Estimates for ideal, clean interfaces

rhombohedral Ni3C(10-14)/D0a Cu3Al(100) by ML-predicted r²SCAN+rVV10 → ideal work of separation (W_sep) 3.63 J/m²
cubic ScPd3(110)/cubic MgAg(100) by ML-predicted r²SCAN+rVV10 → ideal work of separation (W_sep) 3.1 J/m²
monoclinic Cu6Sn5(001)/cubic PbSe(110) by ML-predicted r²SCAN+rVV10 (remark: this method failed a lab check: work of separation) → ideal work of separation (W_sep) 0.95 J/m²
tetragonal CoPt(001)/anosovite-type Ta3N5(110) by ML-predicted r²SCAN+rVV10 (remark: this method failed a lab check: work of separation) → ideal work of separation (W_sep) 2.53 J/m²
Ga(010) on La-ended La2SiO5(010) (X1 oxyorthosilicate structure) by ML-predicted r²SCAN+rVV10 (remark: this method failed a lab check: a work of adhesion's change between two substrates) → separation work 0.97 J/m²
P6/mmm TaB2(0001) on I41/amd TaBO4(100) by ML-predicted r²SCAN+rVV10 (remark: this method failed a lab check: work of separation) → ideal work of separation (W_sep) 2.26 J/m²
cubic LaNi2(111)/cubic MgAg(111) by ML-predicted r²SCAN+rVV10 → ideal work of separation (W_sep) 2.03 J/m²
cubic LaPd3(100)/orthorhombic PtGe2(110) by ML-predicted r²SCAN+rVV10 → ideal work of separation (W_sep) 3.18 J/m²
Fd-3m YNi2(111) on P63/mcm Nb5N6(0001) by ML-predicted r²SCAN+rVV10 → ideal work of separation (W_sep) 4.47 J/m²
tetragonal MnIr(110)/orthorhombic ZnAs(001) by ML-predicted r²SCAN+rVV10 (remark: this method failed a lab check: work of separation) → ideal work of separation (W_sep) 2.5 J/m²
rhombohedral Ca2PI(10-14)/cubic KCl(110) by ML-predicted r²SCAN+rVV10 → ideal work of separation (W_sep) 0.4 J/m²
face-centered cubic Pt(110)/cubic Nb3Sn(100) by ML-predicted r²SCAN+rVV10 → ideal work of separation (W_sep) 5.96 J/m²